Crystal	Symmetry	Case	Theory	Result
Sn2AgTe3(101) surface	Immm	-	ML-r2SCAN+rVV10	electron work function 4.71 eV
film of Al2O3(01-12) [R-3c] on MoTe2(0001) [P63/mmc]	-	-	ML-r2SCAN+rVV10 with HSE06 band edges	Ev(film) - Ev(substrate) -2.91 eV
ScGa3N4	Cmc21	(100) surface, from the bulk band edges	ML-DFT-r2SCAN	ionisation energy 5.37 eV
NbLaSr2O6	P1	-	ML-DFT-r2SCAN	hole effective mass mp* 5.6 m_e
MnLa2C3	Immm	-	ML-r2SCAN, quasi-harmonic to first order	mean linear thermal expansion coefficient at 300 K from r2SCAN 7.9 ppm/°C
Zn2AuCa	I4/mmm	-	ML-r2SCAN+rVV10	shear elastic modulus 22.0 GPa
Ti2Sc	Cmcm	Sc–Ti antisite pair, charge: 0	ML-DFT-r2SCAN	ΔE for site exchange of a nearby atom pair 0.42 eV
Ni15Cu4Sb3Se6S	C2/m	-	ML-DFT-r2SCAN	K0 91 GPa